Estimated by a model fitted to DFT

compound & method & remark & ideal work of separation [J/m²] \\
\hline
Fm-3m ZrB12(111) on R-3m MgB9N(0001) & estimated r2SCAN+rVV10 & this method failed a lab check: work of separation & 5.61 \\
orthorhombic CaTiO$_3$(010) on orthorhombic CdP$_2$(110) & estimated r2SCAN+rVV10 & - & 0.69 \\
tetragonal TiAl(101) on rhombohedral CaCO$_3$(10-14) & estimated r2SCAN+rVV10 & this method failed a lab check: work of separation & 0.97 \\
cubic Pt(100) on rhombohedral Sr$_2$NI(0001) & estimated r2SCAN+rVV10 & this method failed a lab check: work of separation & 0.79 \\
Pnma Ni2Si(001) on P213 PtAl(100) & estimated r2SCAN+rVV10 & - & 3.03 \\
TaN(11-20) (P-62m) on tetragonal MoSi$_2$(001) & estimated r2SCAN+rVV10 & - & 2.15 \\
La(001) on Hf-terminated aluminium diboride-structured HfB$_2$(0001) & estimated r2SCAN+rVV10 & this method has passed no lab check, and failed one on pairs that react & 2.6 \\
P4/mmm PdHg(101) on Cmc21 Si2N2O(010) & estimated r2SCAN+rVV10 & this method failed a lab check: work of separation & 1.26 \\
monoclinic Ag$_2$ZnSiO$_4$(010) on tetragonal Bi$_2$O$_2$Te(112) & estimated r2SCAN+rVV10 & - & 1.22 \\
Fm-3m Cu(111) on Pnma Sr2Ge(100) & estimated r2SCAN+rVV10 & this method failed a lab check: work of separation & 1.27 \\
orthorhombic Al$_2$TiO$_5$(011) on cubic Ge(111) & estimated r2SCAN+rVV10 & - & 0.48 \\
I4/m Nb4N5(001) on Pnma Sr3GeO(010) & estimated r2SCAN+rVV10 & this method failed a lab check: work of separation & 1.83 \\